Learned estimates of DFT results:

With ML-DFT-r2SCAN, we obtain for triclinic Nb10Ca22O47 in P1 a formation enthalpy of -3.21 eV/atom.